Estimates from a network trained on simulations for known or invented materials (not calculations).

## Y3HfTiSiPd17 (P4/mmm, #123)
ML-r²SCAN results
estimated E_gap: 0.00 eV

## ZrTa27NbN26 (Imm2, #44)
ML-r²SCAN results
estimated E_gap: 0.00 eV

## SrCuIn5 (P4/mmm)
ML-r²SCAN results
estimated E_gap: 0.00 eV

## Y16InRh3Au6 (P-42m, #111)
ML-r²SCAN results
estimated E_gap: 0.00 eV

## Cu2As10Rh3W5 (P4/mmm, #123)
ML-r²SCAN results
estimated E_gap: 0.00 eV

## Tb2Ni2Cd (Pc)
ML-r²SCAN results
remark: 4f levels left out
estimated E_gap: 0.00 eV

## Mg3Ni27Te12Se16 (P-3m1, #164)
ML-r²SCAN results
estimated E_gap: 0.00 eV

## Hf15MoC16 (Im-3m, #229)
ML-r²SCAN results
estimated E_gap: 0.00 eV